Output of a DFT surrogate for real and hypothetical materials

With ML-r2SCAN meta-GGA, we obtain for Hf3RhCo8 (space group R3m) an estimated band gap Eg of 0.00 eV.